Estimated by a model fitted to DFT

F-43m AlSb(100) on Pa-3 MgSe2(100) | estimated r²SCAN+rVV10 | W_sep: 0.96 J m-2
Ru2Si (010) [Pnma]/TmAu (100) [Pm-3m] interface | estimated r²SCAN+rVV10 | W_sep: 3.73 J m-2
TmMg (100) [Pm-3m]/ZrGe2 (001) [Cmcm] interface | estimated r²SCAN+rVV10 | W_sep: 2.7 J m-2
Zn (0001) [P63/mmc]/TiSi2 (010) [Fddd] interface | estimated r²SCAN+rVV10 | W_sep: 1.97 J m-2